Surrogate-model predictions

Crystal	Symmetry	System	Theory	Result
orthorhombic hafnium oxide (HfO₂)	Pca2₁	O–Y defect pair (Oᵢ–Y_Hf)	ML-estimated hybrid DFT (HSE06)	complex binding energy (positive if bound) for Y_Hf× + Oᵢ•• ⇌ (Y_Hf–Oᵢ)•• 0.67 eV
zinc-blende AlAs	-	Zr–Se defect pair (Zr_Al–Se_As)	ML-predicted hybrid DFT (HSE06)	complex binding energy (positive if bound) for Se_As• + Zr_Al′ ⇌ (Se_As–Zr_Al)× 0.89 eV